# Surrogate-model predictions for materials that may not exist

Q: What does ML-r2SCAN give for tetragonal Co1 Cr1 Ni1 [I4mm]?
A: The interband ε2 (1.5 eV) is 41.8.

Task: estimate the ML-r2SCAN result for rhombohedral Al1 Ga2 Pd4 Sr1 [R-3m].
Answer: mean interband ε2 from 800 to 2500 nm 29.2

Q: What does ML-HSE06, of the electrons alone, at long wavelengths give for tetragonal Bi2 Te4 Zn1 [I-4]?
A: The refractive index is 3.89.

Q: What does ML-r2SCAN+rVV10 give for a-In2O3-GeO2-Al2O3 (molar ratio 63.8:27.6:8.6) (remark: a learned potential made the glass)?
A: The mean coordination of the cations is 5.37.

Task: estimate the ML-r2SCAN result for the (012) surface of SrCaCuGeSi2 [Fmmm].
Answer: tensile surface stress averaged over directions 0.43 N/m

Q: What does ML-r2SCAN give for Sr2Cu2Si [C2/c]?
A: The transverse sound speed is 2.24 km/s.

Q: What does ML-r2SCAN give for tetragonal Ag2 Cu2 S4 Ti1 [I-42m]?
A: The mean sound speed is 2.33 km/s.

Q: What does ML-r2SCAN+rVV10 with HSE06 band edges give for a cubic HfB12(110) contact to trigonal GaAsO4(01-12) (remark: this method failed a lab check)?
A: The hole barrier is 4.59 eV.

Task: estimate the ML-r2SCAN+rVV10 result for orthorhombic ordered Ba0.5Sr0.5AgBi [Pnnm].
Answer: least unscreened plasma energy over polarisations 0.67 eV

Q: What does ML-r2SCAN give for trigonal K1 Pd2 Te3 [P-3m1]?
A: The electron mass (along c) is 0.77 m_e.

Task: estimate the ML-r2SCAN result for tetragonal Al9 Au2 K1 [I4_1/amd].
Answer: mean interband ε2 from 800 to 2500 nm 78.0

Task: estimate the ML-r2SCAN result for the (11-20) surface plane of rhombohedral magnesium metagermanate [R-3].
Answer: estimated gap at face 3.67 eV